Surrogate-model predictions

4H-SiC, Cu at an interstitial site in the first coordination shell of the S-on-C substitution; ML-estimated HSE06 (remark: shallow levels aren't counted); +1/0 transition level relative to the CBM (downward) 0.22 eV